Predictions of a model fitted to DFT for known or invented materials (not simulated directly)

Al$_{2}$SbO$_{5}$ (Cmcm, No. 63); ML-r²SCAN+U and HSE06; static dielectric constant 17